{"compound": "VTa2", "space_group": "P-1", "system": "(100) surface plane", "method": "ML-RPBE", "adsorption energy of atomic nitrogen at the GGA-RPBE level [eV]": -2.47}